bcc chromium, isolated Ge solute atom / ML-r2SCAN meta-GGA / solution energy relative to the elemental solute 0.01 eV
ZrMo2(110)/As2Te3(201) interface / ML-r²SCAN+rVV10 (remark: this method failed a lab check) / ideal work of separation 3.34 J/m^2
Zr2NbAu6 (space group I4/mmm) / ML-r2SCAN meta-GGA / estimated energy gap 0.00 eV
ScSn2/Si(100) interface / ML-r²SCAN with HSE06 band edges (remark: this method failed a lab check) / Schottky barrier Φn 0.08 eV
Hf3Ge(100) on top of FeP2(001) / ML-r²SCAN+rVV10 with HSE06 band edges (remark: this method failed a lab check) / Schottky barrier Φn 0.76 eV
B0.62Ge0.38O1.69 glass / ML-r2SCAN meta-GGA (remark: a learned potential made the glass) / static k value 4.31
interface of In0.6875Al0.0625Ga0.25As0.6875P0.3125 with ZnCdSe (Zn content 68.75%) on AlSb(001) / ML-HSE06 + SOC (remark: this method failed a lab check) / barrier height for electrons going from In0.6875Al0.0625Ga0.25As0.6875P0.3125 to Zn0.6875Cd0.3125Se 0.37 eV
Co9Ru9InAuAl16(010) slab (space group Pmmm) / ML-RPBE / DFT-RPBE adsorption energy E_ads of H -0.50 eV
Ba16Cu3Ag6P6 (space group Pm-3n) / ML-r2SCAN meta-GGA / E_form -0.63 eV/atom
YCoGeO5(111) slab (space group Pbam) / ML-r2SCAN meta-GGA / specific surface energy 1.72 J/m^2
Ba5ScBe4 (space group P31m), Sc vacancy migration, path: the easiest / ML-r²SCAN on a learned potential's paths / migration barrier 1.02 eV
SnMo2Mn3 (space group P4/mmm) / ML-r2SCAN meta-GGA / plasma frequency ωp 3.46 eV
Zn20As13 (space group R-3m) / ML-r²SCAN+rVV10 / E_form -0.15 eV/atom
TaCO4 (space group R-3) / ML-r²SCAN, quasi-harmonic to first order / average linear CTE at 300 K (r2SCAN) 4.5 ppm/°C
Sr2P7Br (space group P213), (100) surface / ML-r2SCAN meta-GGA / specific surface energy 0.30 J/m^2
Lu2SeO6 (space group P212121), Mn incorporated on the Se sublattice (Mn_Se) / ML-HSE06 hybrid DFT (remark: further charges may be stable) / (0/-) acceptor level above the valence band 1.50 eV